A fitted model's guesses for possibly hypothetical materials (not simulated directly)

ML-r²SCAN gives BaSrYNbO$_{6}$ in No. 16 a r2SCAN band gap without spin-orbit coupling of 3.62 eV.
ML-r²SCAN gives SrMo$_{6}$H$_{13}$C$_{8}$O$_{8}$ in No. 12 a r2SCAN band gap without spin-orbit coupling of 0.45 eV.
ML-r²SCAN predicts that LiAgSn$_{2}$I$_{6}$ in No. 146 has a r2SCAN band gap without spin-orbit coupling of 2.17 eV.
ML-r²SCAN predicts that C$_{13}$Cu$_{11}$F$_{6}$Cl$_{4}$P in No. 11 has a r2SCAN band gap without spin-orbit coupling of 0.55 eV.